Machine-learning estimates (not calculations):

Y2Sc2C3 (space group I-43d, No. 220)
functional: ML-r2SCAN
high-frequency relative permittivity: 16

amorphous boron tantalum lanthanum zirconium oxide (B0.34Ta0.27La0.24Zr0.15O1.845)
functional: ML-r2SCAN+rVV10
remark: a learned potential made the glass
material density: 5.7 g/cc

BaGa2Ge2O8 (space group P21/c), Ga on Ge's site
functional: ML-HSE06
remark: further charges may be stable
(0/-1) acceptor level above the valence band: 1.5 eV

Rh(111) on MgTiO3(10−14) (ilmenite structure)
functional: ML-r2SCAN+rVV10 with HSE06 band edges
Schottky barrier height for electrons: 1.5 eV

In0.75Ga0.25As/In0.625Al0.375As on GaSb(001)
functional: ML-HSE06 with spin–orbit coupling
remark: this method failed a lab check
valence band offset E_v(first layer) − E_v(second layer): 0.1 eV

a-P-Fe-Ti (25 at.% Fe and 18 at.% Ti, balance P)
functional: ML-r2SCAN
remark: a learned potential made the glass
material density: 4.9 g/cc

1L-WSi2N4 contacted by NbS2
functional: ML-r2SCAN+rVV10 with HSE06 band edges
remark: this method failed a lab check
Schottky barrier height for electrons: 2.4 eV

La2AgAu3 (space group P-1, No. 2)
functional: ML-r2SCAN
estimated VBM–CBM gap: 0.0 eV

SiN (space group Pbca, No. 61)
functional: ML-r2SCANh
remark: without LO-TO splitting
highest optical phonon frequency at Γ: 1024 cm-1

In3AsO7 (space group C2221)
functional: ML-r2SCAN
remark: without LO-TO splitting
highest optical phonon frequency at Γ: 825 cm-1

HfSi(001) contact on CaS(100)
functional: ML-r2SCAN+rVV10 with HSE06 band edges
remark: this method failed a lab check
Schottky barrier height for electrons: 0.9 eV

Cs7NiF12 (space group R-3, No. 148)
functional: ML-r2SCAN+U
bulk modulus B: 23 GPa

Li6SrI8 (space group Fm-3m, No. 225)
functional: ML-HSE06
estimated VBM–CBM gap: 5.0 eV

Sr4PS2Cl (space group I4/mmm), (001) surface
functional: ML-r2SCAN+rVV10
ionization potential (IP): 3.5 eV

Y5Sc9AsP2Se11 (space group R-3m, No. 166), (0001) surface
functional: ML-r2SCAN
surface energy γ: 0.9 J/m^2

1L-SnO contacted by ZrSiS
functional: ML-r2SCAN+rVV10 with HSE06 band edges
remark: this method failed a lab check
Schottky barrier height for electrons: 2.5 eV